Within ML-r2SCAN meta-GGA, AuTiHf (space group No. 107) is found to have an ε2^inter(0.75 eV) of 38.
Within ML-r2SCAN meta-GGA, Ir3Sr2Ge (space group No. 166) is found to have an ε2^inter(0.75 eV) of 59.
Within ML-r2SCAN meta-GGA, ScGa4Zn7 (space group No. 164) is found to have an ε2^inter(0.75 eV) of 86.
InPdCa (space group No. 187) was studied in ML-r2SCAN meta-GGA, where its ε2^inter(0.75 eV) equals 24.
Within ML-r2SCAN meta-GGA, Ge20Ir5Pt6Au4 (space group P4/nmm) is found to have an ε2^inter(0.75 eV) of 38.
Mg9Zn8Si16 (space group C2/m) was studied in ML-r2SCAN meta-GGA, where its ε2^inter(0.75 eV) equals 13.
Within ML-r2SCAN meta-GGA, Ti2S3 (space group No. 163) is found to have an ε2^inter(0.75 eV) of 26.
Within ML-r2SCAN meta-GGA, CeCo3B5P2Ru3 (space group P4/mbm) is found to have an ε2^inter(0.75 eV) of 35.
ordered YScSn0.5Si0.5 (space group No. 38) was studied in ML-r2SCAN meta-GGA, where its ε2^inter(0.75 eV) equals 22.
ordered HfGe0.5Si0.5Te (space group No. 115) was studied in ML-r2SCAN+rVV10, where its ε2^inter(0.75 eV) equals 13.
Within ML-r2SCAN meta-GGA, Sn3Pt4YSr2 (space group No. 115) is found to have an ε2^inter(0.75 eV) of 44.
Ga4Zn14CaGe4O (space group No. 164) was studied in ML-r2SCAN meta-GGA, where its ε2^inter(0.75 eV) equals 52.